Approximate values: calculated results with some random noise added.

Property: (2+/0) CTL above the VBM; system: an O self-interstitial neighboring an O self-interstitial (O_i–O_i) in HfZrO4 (Pc, #7, alloy with ordered site occupancy); approximate HSE value: about 1.49 eV.
The table lists the approximate HSE segregation energy relative to bulk silicon for boron occupying Ge or Si lattice sites at the interface of germanium on (111)-oriented silicon (1.95×10¹⁴ atoms/cm²) as about -0.51 eV.
The approximate r²SCAN prediction for the pair binding energy (Ga_Si[-] + Mg_Si[0] -> (Ga_Si-Mg_Si)[-], energy released on pairing) of Ga substituting for Si neighboring Mg substituting for Si (GaSi–MgSi) in α-quartz SiO2 (remark: the host may rearrange around Mg_Si(0)) is 0.6 eV.
For a system consisting of a Σ13(320) grain boundary in Cu with C at interstitial site 1 and S at the roomy substitutional site, the approximate LDA (Quantum ESPRESSO, on a learned potential's structure) segregation energy per defect is -0.67 eV.
With exchange and correlation described by approximate r²SCAN, the upper-bound migration energy E_m parallel to the (0 1 0) plane for interstitial La diffusion in ordered ferroelectric HfZrO4 (Pc, #7, 3+ charge state) (remark: r2SCAN's barrier changed by -0.43 eV from the smaller supercell to the larger, so it may not be converged in the cell's size; In r2SCAN a form with the displaced host atom further from the guest, or the host further rearranged, lies up to 0.4 eV below the lowest compact form; The r2SCAN search in 96 sites also met a path whose top is at only about 2.9 eV; The lowest form's or the saddle's largest moves, in the smaller cell and then in HSE06, add up to over 0.8 Å, so HSE06's value is less sure) is 3.71 eV.
In this work, the ideal work of separation with unrelaxed surfaces for the amorphous ZrO2/largely disordered AgRe interface, interfacial oxygen 7 nm⁻² (remark: a learned potential made the glass) at the approximate r²SCAN level is 2.66 J m-2.
For F on O's site next to Zn on Al's site in alpha-Al2O3 (R-3c), the approximate HSE (0/2-) CTL below the CBM is about 0.6 eV.
Within the approximate r²SCAN approximation, the upper bound for the barrier height of long-range 3-D migration for Li migration by the interstitial mechanism in GaN (P63mc, wurtzite, charge +1) takes the value about 1.2 eV.
If you need the pair binding energy (neutral pair from neutral constituents, energy released on pairing) for Sn on In's site next to interstitial H in InGaZnO4 (P2/m, an ordered alloy), approximate HSE gives -0.01 eV.
We report the approximate r2SCAN+rVV10 with HSE06 band edges valence band offset (Mo0.5W0.5Se2 relative to BiOI) for BiOI on Mo0.5W0.5Se2 (remark: this method failed a lab check: barrier for holes) as 1.71 eV.
The approximate r2SCAN+rVV10 with HSE06 band edges result for the valence band offset (Mg2NF relative to RuAs2) of I41/amd Mg2NF(101) on Pnnm RuAs2(001) is -1.7 eV.
Modelling Y substituting for Al neighboring an O vacancy (YAl–VO) in corundum (Al2O3) with approximate r²SCAN, one finds that the minimum computed energy of the pair at 4.33 Å relative to the pair at its shortest separation (total charge +2) is 0.8 eV.
For interstitial F diffusion in β-Ga2O3 (C2/m, #12, 1+ charge state) (remark: The lowest form's or the saddle's largest moves, in the smaller cell and then in HSE06, add up to over 0.8 Å, so HSE06's value is less sure; At the highest saddle the closed shell isn't the lowest electronic state), approximate HSE gives the E_mig along [0 1 0] as about 2.1 eV.
The approximate r2SCAN with HSE06 band edges result for the electron barrier height of Ta2AlC on AlGaN2(0001) (remark: this method failed its lab check) is 2.06 eV.
For the electron barrier height for HfN(100) [Fm-3m]/PtO2(110) [Pnnm] (remark: this method failed a lab check: a barrier's change between two metals on one substrate), the approximate r2SCAN+rVV10 with HSE06 band edges value is 0.89 eV.
The approximate HSE result for the highest transition state energy for dopant hopping of migration of the Cu_Zn–V_Zn pair in zinc-blende ZnSe (F-43m, #216, 3- charge state) (remark: The guest and the vacancy have formal charges of one sign, so they may repel, and be kept together only by the definition) is about 0.9 eV.
